Surrogate-model predictions

Calculations on interstitial H next to interstitial Ni in monoclinic ZrO2 in P21/c with surrogate HSE06 (remark: shallow levels aren't counted) yield a (2+/1+) defect level above the top of the valence band of 2.85 eV. With ML-HSE06, we obtain for a nearest-neighbor N_O–Re_Si pair in hafnon (hafnium silicate) (remark: shallow levels aren't counted) a (2+/1+) defect level above the top of the valence band of 2.72 eV. With ML-estimated HSE06, we obtain for a nearest-neighbor Ca_Zn–Ti_Zn pair in sphalerite zinc selenide (remark: shallow levels aren't counted) a (2+/1+) defect level above the top of the valence band of 1.02 eV. With estimated HSE06, we obtain for a nearest-neighbor Zn_Si–Fe_i pair in silicon-I (remark: shallow levels aren't counted) an acceptor ionization energy (0/1-) of 0.63 eV.